# A fitted model's guesses

Within ML-r2SCAN, Mo6YLiSe8 in P1, No. 1 (T = 300 K) is found to have a lattice part of the thermal conductivity along c of 1.39 W/(m K).